Estimates for ideal, clean interfaces

Formula & Functional & Remark & Work per unit area to separate the interface into two free surfaces [J m-2] \\
\hline
RuAl(110) (Pm-3m)/PtP2(110) (Pa-3) interface & ML-predicted r2SCAN+rVV10 & this method failed a lab check: work of separation & 3.56 \\